Output of a DFT surrogate for real and hypothetical materials (not calculations)

[ML-r2SCAN+rVV10 with HSE06 band edges] Ba(110) on an AlF₃(11−20) (rhombohedral trifluoride type) substrate: electron barrier = 1.73 eV
[ML-DFT-r2SCAN] ZrTiMoWN3 [P3m1], (01-13) surface: surface energy = 2.19 J/m2